Machine-learning estimates for materials that may not exist (not first-principles results):

Calculations on La3LiSiS7 (P1) with ML-HSE06 yield an ion-clamped dielectric constant of 5.80.

Calculations on Be4TiMg2O8 (P4/nmm) with ML-r2SCAN+U and HSE06 yield an ion-clamped dielectric constant of 3.18.

Calculations on Rb4Bi2O5 (P-1) with ML-r²SCAN yield an ε_elec from r2SCAN of 3.26.

With ML-r2SCAN and HSE06, we obtain for PuCaO2I (P2_1/m) an ion-clamped dielectric constant of 3.91.

Calculations on triclinic CaSi2O5 with ML-HSE06 yield an ion-clamped dielectric constant of 2.96.

With ML-r²SCAN, we obtain for PaCr2LiO8 (I-4m2) an ion-clamped dielectric constant of 5.11.

Calculations on melilite-type BeCa2Si2O7 with ML-r²SCAN yield an ε_elec from r2SCAN of 2.85.

Calculations on MoRa2BaO6 (C2) with ML-HSE06 yield an ion-clamped dielectric constant of 4.05.